{"compound": "AlₓGa₁₋ₓN (x = 0.1875)–In₀.₂₅Al₀.₆₈₇₅Ga₀.₀₆₂₅N heterointerface on a (0001) AlN substrate", "method": "ML-HSE06 with spin–orbit coupling", "remark": "this method failed a lab check", "CBO (second layer relative to the first layer) [eV]": -0.30}
{"compound": "gallium arsenide–GaAs₁₋ₓPₓ (x = 0.25) heterointerface on a (001) GaAs₀.₄₃₇₅Sb₀.₅₆₂₅ substrate", "method": "ML-HSE06 with spin–orbit coupling", "remark": "this method failed a lab check", "CBO (second layer relative to the first layer) [eV]": 0.13}
{"compound": "AlₓGa₁₋ₓSb (x = 0.375)–indium arsenide heterointerface on a (001) AlAs₀.₅Sb₀.₅ substrate", "method": "ML-HSE06 with spin–orbit coupling", "remark": "this method failed a lab check", "CBO (second layer relative to the first layer) [eV]": -1.14}
{"compound": "GaAs₁₋ₓSbₓ (x = 0.8125)–In₀.₁₈₇₅Al₀.₈₁₂₅As₀.₆₈₇₅Sb₀.₃₁₂₅ heterointerface on a (001) In₀.₅Al₀.₅As substrate", "method": "ML-HSE06 with spin–orbit coupling", "remark": "this method failed a lab check", "CBO (second layer relative to the first layer) [eV]": 0.18}
{"compound": "indium phosphide–Hg₀.₀₆₂₅Cd₀.₉₃₇₅S₀.₇₅Se₀.₂₅ heterointerface on a (110) InP substrate", "method": "ML-HSE06 with spin–orbit coupling", "remark": "this method failed a lab check", "CBO (second layer relative to the first layer) [eV]": -0.29}
{"compound": "ZnₓCd₁₋ₓSe (x = 0.375)–InₓGa₁₋ₓAs (x = 0.375) heterointerface on a (001) InAs₀.₃₁₂₅P₀.₆₈₇₅ substrate", "method": "ML-HSE06 with spin–orbit coupling", "remark": "this method failed a lab check", "CBO (second layer relative to the first layer) [eV]": -0.22}
{"compound": "In0.1875Ga0.8125P/Zn0.5625Cd0.3125Mg0.125S0.625Se0.375 on Zn0.875Cd0.125Se(001)", "method": "ML-HSE06 with spin–orbit coupling", "remark": "this method failed a lab check", "CBO (second layer relative to the first layer) [eV]": -0.26}
{"compound": "Si₁₋ₓGeₓ (x = 0.96875)–ZnS₁₋ₓTeₓ (x = 0.125) heterointerface on a (110) GaAs substrate", "method": "ML-HSE06 with spin–orbit coupling", "remark": "this method failed a lab check", "CBO (second layer relative to the first layer) [eV]": -0.01}
{"compound": "In₀.₁₈₇₅Ga₀.₈₁₂₅As₀.₆₂₅P₀.₃₇₅–Al₀.₄₃₇₅Ga₀.₅₆₂₅As₀.₇₅Sb₀.₂₅ heterointerface on a (001) GaAs substrate", "method": "ML-HSE06 with spin–orbit coupling", "remark": "this method failed a lab check", "CBO (second layer relative to the first layer) [eV]": 0.31}
{"compound": "gallium arsenide–gallium antimonide heterointerface on a (001) GaSb substrate", "method": "ML-HSE06 with spin–orbit coupling", "remark": "this method failed a lab check", "CBO (second layer relative to the first layer) [eV]": 0.76}
{"compound": "indium phosphide–InₓGa₁₋ₓAs (x = 0.125) heterointerface on a (001) ZnSe substrate", "method": "ML-HSE06 with spin–orbit coupling", "remark": "this method failed a lab check", "CBO (second layer relative to the first layer) [eV]": 0.01}
{"compound": "ZnₓCd₁₋ₓSe (x = 0.125)–ZnₓMg₁₋ₓSe (x = 0.125) heterointerface on a (110) In₀.₃₇₅Ga₀.₆₂₅As substrate", "method": "ML-HSE06 with spin–orbit coupling", "remark": "this method failed a lab check", "CBO (second layer relative to the first layer) [eV]": 1.07}
{"compound": "In₀.₄₃₇₅Ga₀.₅₆₂₅As₀.₆₈₇₅P₀.₃₁₂₅–germanium heterointerface on a (001) GaAs substrate", "method": "ML-HSE06 with spin–orbit coupling", "remark": "this method failed a lab check", "CBO (second layer relative to the first layer) [eV]": 0.14}
{"compound": "indium nitride–InₓAl₁₋ₓN (x = 0.125) heterointerface on a (10−10) GaN substrate", "method": "ML-HSE06 with spin–orbit coupling", "remark": "this method failed a lab check", "CBO (second layer relative to the first layer) [eV]": 1.68}
{"compound": "Hg₀.₆₂₅Mg₀.₃₇₅S₀.₈₁₂₅Se₀.₁₈₇₅–AlₓGa₁₋ₓP (x = 0.375) heterointerface on a (110) GaAs substrate", "method": "ML-HSE06 with spin–orbit coupling", "remark": "this method failed a lab check", "CBO (second layer relative to the first layer) [eV]": 0.99}
{"compound": "InₓAl₁₋ₓAs (x = 0.3125)–ZnₓCd₁₋ₓS (x = 0.1875) heterointerface on a (001) AlAs₀.₃₇₅P₀.₆₂₅ substrate", "method": "ML-HSE06 with spin–orbit coupling", "remark": "this method failed a lab check", "CBO (second layer relative to the first layer) [eV]": -0.66}